Surrogate-model predictions

estimated HSE06 hybrid DFT gives As on Si's site next to Mg on Si's site in 4H-SiC (space group P63mc) (remark: shallow levels aren't counted) a transition level above valence band (+1/0) of 0.31 eV. ML-estimated HSE06 hybrid DFT gives the Be<sub>Ga</sub>–N<sub>i</sub> complex in gallium nitride GaN (remark: shallow levels aren't counted) a transition level above valence band (0/-1) of 2.65 eV. ML-estimated HSE06 hybrid DFT gives the S<sub>Ge</sub>–O<sub>i</sub> complex in Ge (remark: shallow levels aren't counted) a transition level above valence band (+2/+1) of 0.28 eV. ML-estimated HSE06 hybrid DFT gives the P<sub>N</sub>–Li<sub>i</sub> complex in beta-Si<sub>3</sub>N<sub>4</sub> (remark: shallow levels aren't counted) a transition level above valence band (+2/+1) of 0.25 eV.